Neural-network predictions for real and hypothetical materials (not simulated directly):

Task: estimate the ML-r2SCAN result for the FeSb–a-ZrO$_2$ interface, interfacial oxygen 7 nm⁻² (remark: a learned potential made the glass; this method failed a lab check).
Answer: gate electrode EWF 4.98 eV

Task: estimate the ML-r2SCAN result for Ba$_3$PbPu$_2$O$_9$ (P-3m1, #164).
Answer: m$_h$* 3.11 m₀

Task: estimate the ML-r2SCAN with HSE06 band edges result for Al on the Ge site in Y$_3$LiGeS$_7$ (P6$_3$, #173) (remark: further charges may be stable).
Answer: trap level E$_t$ − E$_v$ (0/-) 0.41 eV

Q: What does ML-PBEsol give for the (123) surface of Mn6Nb5Rh (Immm)?
A: The work function φ is 4.73 eV.

Task: estimate the ML-r2SCAN result for Th$_2$Rh$_2$Ga (Immm, #71).
Answer: plasma frequency ω$_p$ 3.76 eV

Q: What does ML-r2SCAN give for Ca$_2$AuZn (P2$_1$/m, #11)?
A: The formation energy from the elements is -0.57 eV atom⁻¹.

Task: estimate the ML-HSE06 result for a S vacancy defect in Zr$_2$N$_2$S (Immm, #71) (remark: further charges may be stable).
Answer: trap level E$_t$ − E$_v$ (0/-) 2.57 eV

Task: estimate the ML-r2SCAN+rVV10 result for the (011) surface of Sr2In2GeS7 (P21/m).
Answer: surface energy σ 0.58 J m⁻²

Q: What does ML-r2SCAN with HSE06 band edges give for the Ti$_2$AlN/ZnO (0001) metal-semiconductor junction (remark: this method failed a lab check)?
A: The n-type barrier height is -0.58 eV.

Task: estimate the ML-r2SCAN result for TaNiIn (F-43m).
Answer: formation energy from the elements -0.14 eV atom⁻¹

Task: estimate the ML-r2SCAN+rVV10 result for C$_{14}$H$_{17}$N$_3$O$_5$ (P-1, #2).
Answer: m$_h$* 10.1 m₀

Task: estimate the ML-r2SCAN result for the Ru$_5$AuAl$_6$ (1 0 3) surface (Immm, #71).
Answer: surface energy σ 2.39 J m⁻²